Machine-learning estimates for possibly hypothetical materials:

Compound  Theory  Remark  Result
AlP/Si0.375Ge0.625 on AlP(001)  ML-HSE06 with spin–orbit coupling  this method failed a lab check  E<sub>v</sub>(AlP) - E<sub>v</sub>(Si<sub>0.375</sub>Ge<sub>0.625</sub>) -1.54 eV
In<sub>0.75</sub>Al<sub>0.25</sub>As/AlAs<sub>0.5</sub>Sb<sub>0.5</sub> interface on a (001) In<sub>0.1875</sub>Ga<sub>0.8125</sub>As substrate  ML-HSE06 with spin–orbit coupling  this method failed a lab check  E<sub>v</sub>(In<sub>0.75</sub>Al<sub>0.25</sub>As) - E<sub>v</sub>(AlAs<sub>0.5</sub>Sb<sub>0.5</sub>) -0.08 eV
In0.625Ga0.375As0.5P0.5/In0.25Ga0.75As0.75P0.25 on In0.25Ga0.75As(001)  ML-HSE06 with spin–orbit coupling  this method failed a lab check  E<sub>v</sub>(In<sub>0.625</sub>Ga<sub>0.375</sub>As<sub>0.5</sub>P<sub>0.5</sub>) - E<sub>v</sub>(In<sub>0.25</sub>Ga<sub>0.75</sub>As<sub>0.75</sub>P<sub>0.25</sub>) -0.09 eV
GaAs<sub>0.1875</sub>Sb<sub>0.8125</sub>/AlAs interface on a (001) GaAs substrate  ML-HSE06 with spin–orbit coupling  this method failed a lab check  E<sub>v</sub>(GaAs<sub>0.1875</sub>Sb<sub>0.8125</sub>) - E<sub>v</sub>(AlAs) 1.60 eV
Zn0.8125Cd0.1875S0.875Te0.125/In0.9375Al0.0625P on In0.96Ga0.04P(001)  ML-HSE06 with spin–orbit coupling  this method failed a lab check  E<sub>v</sub>(Zn<sub>0.8125</sub>Cd<sub>0.1875</sub>S<sub>0.875</sub>Te<sub>0.125</sub>) - E<sub>v</sub>(In<sub>0.9375</sub>Al<sub>0.0625</sub>P) -0.24 eV
InAs/Al<sub>0.1875</sub>Ga<sub>0.8125</sub>As<sub>0.125</sub>Sb<sub>0.875</sub> interface on a (110) InAs substrate  ML-HSE06 with spin–orbit coupling  this method failed a lab check  E<sub>v</sub>(InAs) - E<sub>v</sub>(Al<sub>0.1875</sub>Ga<sub>0.8125</sub>As<sub>0.125</sub>Sb<sub>0.875</sub>) -0.50 eV
GaP<sub>0.375</sub>Sb<sub>0.625</sub>/GaSb interface on a (001) GaAs<sub>0.625</sub>Sb<sub>0.375</sub> substrate  ML-HSE06 with spin–orbit coupling  this method failed a lab check  E<sub>v</sub>(GaP<sub>0.375</sub>Sb<sub>0.625</sub>) - E<sub>v</sub>(GaSb) -0.47 eV
GaAs<sub>0.0625</sub>Sb<sub>0.9375</sub>/Al<sub>0.9375</sub>Ga<sub>0.0625</sub>As<sub>0.4375</sub>Sb<sub>0.5625</sub> interface on a (001) InP substrate  ML-HSE06 with spin–orbit coupling  this method failed a lab check  E<sub>v</sub>(GaAs<sub>0.0625</sub>Sb<sub>0.9375</sub>) - E<sub>v</sub>(Al<sub>0.9375</sub>Ga<sub>0.0625</sub>As<sub>0.4375</sub>Sb<sub>0.5625</sub>) 0.80 eV
In0.3125Al0.6875As/AlAs0.3125Sb0.6875 on AlAs0.4375Sb0.5625(110)  ML-HSE06 with spin–orbit coupling  this method failed a lab check  E<sub>v</sub>(In<sub>0.3125</sub>Al<sub>0.6875</sub>As) - E<sub>v</sub>(AlAs<sub>0.3125</sub>Sb<sub>0.6875</sub>) -0.41 eV
In0.25Al0.125Ga0.625As/ZnS0.125Se0.875 on GaAs(001)  ML-HSE06 with spin–orbit coupling  this method failed a lab check  E<sub>v</sub>(In<sub>0.25</sub>Al<sub>0.125</sub>Ga<sub>0.625</sub>As) - E<sub>v</sub>(ZnS<sub>0.125</sub>Se<sub>0.875</sub>) 0.99 eV
Al<sub>0.8125</sub>Ga<sub>0.1875</sub>Sb/In<sub>0.125</sub>Al<sub>0.875</sub>As<sub>0.1875</sub>Sb<sub>0.8125</sub> interface on a (110) InAs<sub>0.4375</sub>P<sub>0.5625</sub> substrate  ML-HSE06 with spin–orbit coupling  this method failed a lab check  E<sub>v</sub>(Al<sub>0.8125</sub>Ga<sub>0.1875</sub>Sb) - E<sub>v</sub>(In<sub>0.125</sub>Al<sub>0.875</sub>As<sub>0.1875</sub>Sb<sub>0.8125</sub>) 0.15 eV
In0.625Al0.375As/InAs0.25P0.75 on GaAs0.375Sb0.625(001)  ML-HSE06 with spin–orbit coupling  this method failed a lab check  E<sub>v</sub>(In<sub>0.625</sub>Al<sub>0.375</sub>As) - E<sub>v</sub>(InAs<sub>0.25</sub>P<sub>0.75</sub>) 0.12 eV
AlAs<sub>0.875</sub>Sb<sub>0.125</sub>/Si interface on a (110) GaAs substrate  ML-HSE06 with spin–orbit coupling  this method failed a lab check  E<sub>v</sub>(AlAs<sub>0.875</sub>Sb<sub>0.125</sub>) - E<sub>v</sub>(Si) -0.19 eV
In<sub>0.1875</sub>Al<sub>0.125</sub>Ga<sub>0.6875</sub>As<sub>0.8125</sub>P<sub>0.1875</sub>/In<sub>0.4375</sub>Al<sub>0.3125</sub>Ga<sub>0.25</sub>As interface on a (001) In<sub>0.75</sub>Al<sub>0.25</sub>P substrate  ML-HSE06 with spin–orbit coupling  this method failed a lab check  E<sub>v</sub>(In<sub>0.1875</sub>Al<sub>0.125</sub>Ga<sub>0.6875</sub>As<sub>0.8125</sub>P<sub>0.1875</sub>) - E<sub>v</sub>(In<sub>0.4375</sub>Al<sub>0.3125</sub>Ga<sub>0.25</sub>As) 0.05 eV
ZnSe/Al<sub>0.1875</sub>Ga<sub>0.8125</sub>As<sub>0.1875</sub>P<sub>0.375</sub>Sb<sub>0.4375</sub> interface on a (001) Si<sub>0.875</sub>Sn<sub>0.125</sub> substrate  ML-HSE06 with spin–orbit coupling  this method failed a lab check  E<sub>v</sub>(ZnSe) - E<sub>v</sub>(Al<sub>0.1875</sub>Ga<sub>0.8125</sub>As<sub>0.1875</sub>P<sub>0.375</sub>Sb<sub>0.4375</sub>) -1.26 eV
In<sub>0.625</sub>Ga<sub>0.375</sub>P/Cd<sub>0.125</sub>Mg<sub>0.875</sub>S interface on a (110) Ge substrate  ML-HSE06 with spin–orbit coupling  this method failed a lab check  E<sub>v</sub>(In<sub>0.625</sub>Ga<sub>0.375</sub>P) - E<sub>v</sub>(Cd<sub>0.125</sub>Mg<sub>0.875</sub>S) 1.99 eV
In<sub>0.0625</sub>Ga<sub>0.9375</sub>As<sub>0.5</sub>P<sub>0.5</sub>/GaP interface on a (001) GaAs substrate  ML-HSE06 with spin–orbit coupling  this method failed a lab check  E<sub>v</sub>(In<sub>0.0625</sub>Ga<sub>0.9375</sub>As<sub>0.5</sub>P<sub>0.5</sub>) - E<sub>v</sub>(GaP) 0.12 eV
In<sub>0.25</sub>Ga<sub>0.75</sub>Sb/In<sub>0.3125</sub>Al<sub>0.6875</sub>As interface on a (110) InP substrate  ML-HSE06 with spin–orbit coupling  this method failed a lab check  E<sub>v</sub>(In<sub>0.25</sub>Ga<sub>0.75</sub>Sb) - E<sub>v</sub>(In<sub>0.3125</sub>Al<sub>0.6875</sub>As) 1.32 eV
GaAs<sub>0.125</sub>P<sub>0.875</sub>/In<sub>0.3125</sub>Al<sub>0.6875</sub>As<sub>0.9375</sub>Sb<sub>0.0625</sub> interface on a (001) InP substrate  ML-HSE06 with spin–orbit coupling  this method failed a lab check  E<sub>v</sub>(GaAs<sub>0.125</sub>P<sub>0.875</sub>) - E<sub>v</sub>(In<sub>0.3125</sub>Al<sub>0.6875</sub>As<sub>0.9375</sub>Sb<sub>0.0625</sub>) 0.22 eV
Zn<sub>0.4375</sub>Mg<sub>0.5625</sub>S<sub>0.5625</sub>Te<sub>0.4375</sub>/GaAs<sub>0.1875</sub>Sb<sub>0.8125</sub> interface on a (001) InP substrate  ML-HSE06 with spin–orbit coupling  this method failed a lab check  E<sub>v</sub>(Zn<sub>0.4375</sub>Mg<sub>0.5625</sub>S<sub>0.5625</sub>Te<sub>0.4375</sub>) - E<sub>v</sub>(GaAs<sub>0.1875</sub>Sb<sub>0.8125</sub>) -1.51 eV
Hg0.0625Zn0.9375Se/AlAs on Al0.625Ga0.375P(001)  ML-HSE06 with spin–orbit coupling  this method failed a lab check  E<sub>v</sub>(Hg<sub>0.0625</sub>Zn<sub>0.9375</sub>Se) - E<sub>v</sub>(AlAs) -0.35 eV
In0.875Ga0.125As/In0.75Al0.25As0.6875Sb0.3125 on GaSb(110)  ML-HSE06 with spin–orbit coupling  this method failed a lab check  E<sub>v</sub>(In<sub>0.875</sub>Ga<sub>0.125</sub>As) - E<sub>v</sub>(In<sub>0.75</sub>Al<sub>0.25</sub>As<sub>0.6875</sub>Sb<sub>0.3125</sub>) -0.15 eV
Zn<sub>0.1875</sub>Cd<sub>0.8125</sub>Se/AlSb interface on a (001) Hg<sub>0.625</sub>Mg<sub>0.375</sub>Se substrate  ML-HSE06 with spin–orbit coupling  this method failed a lab check  E<sub>v</sub>(Zn<sub>0.1875</sub>Cd<sub>0.8125</sub>Se) - E<sub>v</sub>(AlSb) -1.17 eV
Zn<sub>0.1875</sub>Cd<sub>0.8125</sub>Se/Zn<sub>0.4375</sub>Mg<sub>0.5625</sub>S<sub>0.6875</sub>Se<sub>0.3125</sub> interface on a (110) In<sub>0.54</sub>Al<sub>0.46</sub>As substrate  ML-HSE06 with spin–orbit coupling  this method failed a lab check  E<sub>v</sub>(Zn<sub>0.1875</sub>Cd<sub>0.8125</sub>Se) - E<sub>v</sub>(Zn<sub>0.4375</sub>Mg<sub>0.5625</sub>S<sub>0.6875</sub>Se<sub>0.3125</sub>) 0.70 eV
GaAs<sub>0.375</sub>Sb<sub>0.625</sub>/GaSb interface on a (001) InP substrate  ML-HSE06 with spin–orbit coupling  this method failed a lab check  E<sub>v</sub>(GaAs<sub>0.375</sub>Sb<sub>0.625</sub>) - E<sub>v</sub>(GaSb) -0.33 eV
In<sub>0.25</sub>Ga<sub>0.75</sub>As<sub>0.625</sub>P<sub>0.375</sub>/In<sub>0.6875</sub>Al<sub>0.3125</sub>P interface on a (001) InP substrate  ML-HSE06 with spin–orbit coupling  this method failed a lab check  E<sub>v</sub>(In<sub>0.25</sub>Ga<sub>0.75</sub>As<sub>0.625</sub>P<sub>0.375</sub>) - E<sub>v</sub>(In<sub>0.6875</sub>Al<sub>0.3125</sub>P) 0.51 eV
In<sub>0.1875</sub>Al<sub>0.375</sub>Ga<sub>0.4375</sub>As/Al<sub>0.8125</sub>Ga<sub>0.1875</sub>As<sub>0.8125</sub>P<sub>0.1875</sub> interface on a (001) InP substrate  ML-HSE06 with spin–orbit coupling  this method failed a lab check  E<sub>v</sub>(In<sub>0.1875</sub>Al<sub>0.375</sub>Ga<sub>0.4375</sub>As) - E<sub>v</sub>(Al<sub>0.8125</sub>Ga<sub>0.1875</sub>As<sub>0.8125</sub>P<sub>0.1875</sub>) 0.22 eV
In<sub>0.125</sub>Ga<sub>0.875</sub>As<sub>0.4375</sub>P<sub>0.5625</sub>/Al<sub>0.375</sub>Ga<sub>0.625</sub>As interface on a (001) GaAs substrate  ML-HSE06 with spin–orbit coupling  this method failed a lab check  E<sub>v</sub>(In<sub>0.125</sub>Ga<sub>0.875</sub>As<sub>0.4375</sub>P<sub>0.5625</sub>) - E<sub>v</sub>(Al<sub>0.375</sub>Ga<sub>0.625</sub>As) 0.02 eV
GaAs<sub>0.6875</sub>Sb<sub>0.3125</sub>/Al<sub>0.5625</sub>Ga<sub>0.4375</sub>P<sub>0.375</sub>Sb<sub>0.625</sub> interface on a (001) InP substrate  ML-HSE06 with spin–orbit coupling  this method failed a lab check  E<sub>v</sub>(GaAs<sub>0.6875</sub>Sb<sub>0.3125</sub>) - E<sub>v</sub>(Al<sub>0.5625</sub>Ga<sub>0.4375</sub>P<sub>0.375</sub>Sb<sub>0.625</sub>) 0.19 eV
In<sub>0.125</sub>Ga<sub>0.875</sub>As/In<sub>0.125</sub>Al<sub>0.875</sub>P interface on a (110) InP substrate  ML-HSE06 with spin–orbit coupling  this method failed a lab check  E<sub>v</sub>(In<sub>0.125</sub>Ga<sub>0.875</sub>As) - E<sub>v</sub>(In<sub>0.125</sub>Al<sub>0.875</sub>P) 0.71 eV
In<sub>0.25</sub>Al<sub>0.75</sub>As/Al<sub>0.625</sub>Ga<sub>0.375</sub>As interface on a (001) GaAs substrate  ML-HSE06 with spin–orbit coupling  this method failed a lab check  E<sub>v</sub>(In<sub>0.25</sub>Al<sub>0.75</sub>As) - E<sub>v</sub>(Al<sub>0.625</sub>Ga<sub>0.375</sub>As) 0.03 eV
In<sub>0.1875</sub>Ga<sub>0.8125</sub>As<sub>0.6875</sub>Sb<sub>0.3125</sub>/In<sub>0.25</sub>Al<sub>0.4375</sub>Ga<sub>0.3125</sub>As interface on a (001) InP substrate  ML-HSE06 with spin–orbit coupling  this method failed a lab check  E<sub>v</sub>(In<sub>0.1875</sub>Ga<sub>0.8125</sub>As<sub>0.6875</sub>Sb<sub>0.3125</sub>) - E<sub>v</sub>(In<sub>0.25</sub>Al<sub>0.4375</sub>Ga<sub>0.3125</sub>As) 0.46 eV